Estimated by a model fitted to DFT

Formula & Space group & Case & Theory & Kinetic barrier to long-range diffusion [eV] \\
\hline
zinc-blende ZnTe & - & +4 state of interstitially diffusing Mo & estimated r2SCAN & 1.5 \\
ZrO2 & P42/nmc & Ca on Zr moving with a neighbouring V_Zr carrying total charge -6, tetragonal & surrogate HSE06 & 2.95 \\